Surrogate-model predictions

With ML-estimated r2SCAN+rVV10, we obtain for sodium chloride (100) [Fm-3m] on germanium dioxide (100) [P42/mnm] a work of separation per unit area of 0.2 J m⁻².